These calculated values have been blurred a little, so none is exact.

The segregation energy at the most favorable site that approximate DFT-r2SCAN assigns to Tc solute in hcp Co at 400 K is -0.09 eV.
Using approximate DFT-r2SCAN, we find that the segregation energy at the most favorable site for the Ta(Tl) alloy at 750 K is about 0.1 eV.
Approximate DFT-r2SCAN puts the segregation energy at the most favorable site for Rh in Ni at 850 K at -0.95 eV.
This section concerns the Cu(Cl) alloy at 650 K, whose segregation energy at the most favorable site in approximate DFT-r2SCAN is about -1.1 eV.
Note that the approximate DFT-r2SCAN segregation energy at the most favorable site for Li solute in hcp Co at 550 K is -0.37 eV.
The approximate DFT-r2SCAN value of the segregation energy at the most favorable site for Sb in Cu at 600 K is about -0.74 eV.
In this work, the segregation energy at the most favorable site for the Ir(Mn) alloy at 850 K at the approximate DFT-r2SCAN level is about -0.18 eV.
The approximate DFT-r2SCAN prediction for the segregation energy at the most favorable site of the Cu(Ba) alloy at 650 K is -3.26 eV.
When the Ir(Ta) alloy at 650 K is treated with approximate DFT-r2SCAN, the segregation energy at the most favorable site is -0.78 eV.
The short answer is that the approximate DFT-r2SCAN segregation energy at the most favorable site for the Ni(Zn) alloy at 700 K is about -0.23 eV.
The value we adopt for the approximate DFT-r2SCAN segregation energy at the most favorable site of the Pd(H) alloy at 550 K is -0.50 eV.
For the Ti(Ir) alloy at 550 K, we find the approximate DFT-r2SCAN segregation energy at the most favorable site to be -0.61 eV.
Applied to the Al(Ta) alloy at 650 K, approximate DFT-r2SCAN gives the segregation energy at the most favorable site as about -0.4 eV.
The segregation energy at the most favorable site that approximate DFT-r2SCAN assigns to the Ru(P) alloy at 600 K is -1.9 eV.
Method: approximate DFT-r2SCAN; property: segregation energy at the most favorable site; structure: Bi in Co at 850 K; value: about -1.57 eV.
This section concerns the Au(Rh) alloy at 550 K, whose segregation energy at the most favorable site in approximate DFT-r2SCAN is -0.2 eV.
Method: approximate DFT-r2SCAN; property: segregation energy at the most favorable site; structure: B in Mo at 600 K; value: -3.96 eV.
The approximate DFT-r2SCAN functional places the segregation energy at the most favorable site for In in hcp Co at 600 K at -0.68 eV.
